Estimates for ideal, clean interfaces

{"compound": "trigonal La2O2S (01-11)/cubic Mg2Sn (110)", "method": "ML-predicted r2SCAN+rVV10", "W_sep [J/m^2]": 0.78}
{"compound": "tetragonal Mo3B2 (100)/tetragonal TiH2 (112)", "method": "ML-predicted r2SCAN+rVV10", "W_sep [J/m^2]": 3.84}
{"compound": "orthorhombic Mo2C (101)/tetragonal TiAlN2 (001) [rock salt (100)]", "method": "ML-predicted r2SCAN+rVV10", "W_sep [J/m^2]": 4.04}
{"compound": "body-centered tetragonal In (001)/rhombohedral SrCN2 (01-12)", "method": "ML-predicted r2SCAN+rVV10", "remark": "this method failed a lab check: work of separation", "W_sep [J/m^2]": 0.44}
{"compound": "P63/mmc TaS2(0001) on Fd-3m NdMg2(111)", "method": "ML-predicted r2SCAN+rVV10", "W_sep [J/m^2]": 2.44}
{"compound": "Pbca HfO2(001) on P-421m AgYTe2(001)", "method": "ML-predicted r2SCAN+rVV10", "W_sep [J/m^2]": 0.84}
{"compound": "Fm-3m ScSb(100) on P-43m Cu3NbSe4(100)", "method": "ML-predicted r2SCAN+rVV10", "remark": "this method failed a lab check: work of separation", "W_sep [J/m^2]": 0.99}
{"compound": "R-3m B6As(0001) on P42/nmc ZrO2(101)", "method": "ML-predicted r2SCAN+rVV10", "W_sep [J/m^2]": 2.55}
{"compound": "cubic MgAu (100)/CrB-type TaB (010)", "method": "ML-predicted r2SCAN+rVV10", "W_sep [J/m^2]": 3.97}
{"compound": "tetragonal TaAs (103)/hexagonal MnAs (10-10)", "method": "ML-predicted r2SCAN+rVV10", "W_sep [J/m^2]": 1.28}
{"compound": "P-6m2 LiPd(0001) on I-42m Cu2ZnGeS4(001)", "method": "ML-predicted r2SCAN+rVV10", "remark": "this method failed a lab check: work of separation", "W_sep [J/m^2]": 1.96}
{"compound": "hexagonal WSe2 (0001)/anti-Ruddlesden–Popper Ca4Bi2O (001)", "method": "ML-predicted r2SCAN+rVV10", "W_sep [J/m^2]": 0.39}